# Predictions of a model fitted to DFT for known or invented materials (not first-principles results)

| Crystal | Symmetry | Theory | Shear modulus [GPa] |
|---|---|---|---|
| TiCrMn2 | Fm-3m | ML-r2SCAN | 66 |